Approximate values: calculated results with some random noise added.

Method: approximate dielectric-dependent hybrid + SOC; property: VBM of β-Al1.25In0.25Ga0.5O3 relative to β-Al0.25Ga1.75O3; structure: the β-Al1.25In0.25Ga0.5O3/β-Al0.25Ga1.75O3 heterojunction on β-Al1.25In0.25Ga0.5O3(001) (remark: this method failed a lab check: barrier for holes); value: -0.28 eV.
Using approximate HSE06 + SOC, we find that the VBM of GaAs0.5625Sb0.4375 relative to In0.375Al0.625As for the GaAs0.5625Sb0.4375/In0.375Al0.625As heterojunction on InP(001) is about 0.6 eV.
For the Al0.3125Ga0.6875As0.4375Sb0.5625/In0.4375Al0.5625As heterojunction on InP(001), the VBM of Al0.3125Ga0.6875As0.4375Sb0.5625 relative to In0.4375Al0.5625As at the approximate HSE06 + SOC level of theory is about 0.4 eV.
Going by approximate dielectric-dependent hybrid + SOC, the VBM of PbZrO3 relative to SrHfO3 for the lead zirconate/strontium hafnate heterojunction on SrHfO3(001) should be 1.55 eV.
We consider MgS0.8125Te0.1875/Hg0.125Cd0.875S on InP(110), for which the approximate HSE06 + SOC VBM of MgS0.8125Te0.1875 relative to Hg0.125Cd0.875S is about 0.21 eV.
For a system consisting of the InAs0.125P0.875/indium phosphide heterojunction on GaAs0.5Sb0.5(001), the approximate HSE06 + SOC VBM of InAs0.125P0.875 relative to InP is about -0.01 eV.
We report the approximate HSE06 + SOC VBM of In0.125Al0.875N relative to GaN for the In0.125Al0.875N/gallium nitride heterojunction on Al0.25Ga0.75N(10−10) (remark: this method failed a lab check: barrier for holes) as -0.5 eV.
For the LaAl0.25Y0.75O3/La0.5Bi0.5InO3 heterojunction on La0.5Bi0.5InO3(001), we find the approximate dielectric-dependent hybrid + SOC VBM of LaAl0.25Y0.75O3 relative to La0.5Bi0.5InO3 to be -0.76 eV.
